MnTiO3 (0001)/Ge (110) heterointerface | ML-r2SCAN+rVV10 with HSE06 band edges | Ev(MnTiO3) - Ev(Ge): -1.82 eV